Surrogate-model predictions

ML-estimated r2SCAN+rVV10 run on cubic YB6 (111) on top of tetragonal YPO4 (110) (remark: this method failed a lab check: work of separation) finished: work of separation (WoS) = 1.1 J/m^2
ML-estimated r2SCAN+rVV10 run on orthorhombic YSi (010) on top of hexagonal MgTe (10-10) (remark: this method failed a lab check: work of separation) finished: work of separation (WoS) = 1 J/m^2
ML-estimated r2SCAN+rVV10 run on hexagonal Mg (0001) on top of cubic CdTe (111)B (remark: this method failed a lab check: work of separation) finished: work of separation (WoS) = 0.7 J/m^2
ML-estimated r2SCAN+rVV10 run on Cmcm TiSi2(001) on P63/mcm Y5Ge3(10-10) finished: work of separation (WoS) = 2.3 J/m^2
ML-estimated r2SCAN+rVV10 run on hexagonal Cd (10-11) on top of cubic CsH (100) (remark: this method failed a lab check: work of separation) finished: work of separation (WoS) = 0.7 J/m^2
ML-estimated r2SCAN+rVV10 run on Cmcm FeAl6(111) on Fm-3m Al(111) finished: work of separation (WoS) = 1.8 J/m^2
ML-estimated r2SCAN+rVV10 run on hexagonal Y5Ge3 (0001) on top of cubic CuI (111)A (remark: this method failed a lab check: work of separation) finished: work of separation (WoS) = 1.8 J/m^2
ML-estimated r2SCAN+rVV10 run on hexagonal Y5Ge3 (10-10) on top of matlockite-type PbBrF (001) (remark: this method failed a lab check: work of separation) finished: work of separation (WoS) = 1.5 J/m^2